ML estimates for real and hypothetical materials (not calculations)

When Al$_2$Ba$_4$Ge$_2$N$_9$P in Imm2, #44 (at a temperature of 300 K) is calculated with ML-r2SCAN, the median phonon lifetime (heat-carrying modes) is 15.5 ps. We ran ML-r2SCAN on O$_5$S$_2$Ta$_2$Y$_2$ in I4/mmm, #139 and found that its density of states at the Fermi level is 0.217 per eV per atom.